# Output of a DFT surrogate for real and hypothetical materials

Cu(111)/Pd2Si(0001) interface
functional: ML-r2SCAN+rVV10
remark: this method failed a lab check
work of separation W_sep: 2.93 J/m²

Fe2BeAs2 (P2_1/m)
functional: ML-DFT-r2SCAN
formation energy: -0.06 eV per atom

a-SiAlScOxNy (Si:Al:Sc = 58:23:19, O:N = 77:23)
functional: an ML model of a learned potential
mass density (ρ): 2.82 g/cm^3

YSc3(LaO3)4 (P-1), (1-12) surface, from the bulk band edges
functional: ML-DFT-r2SCAN
IP: 6.01 eV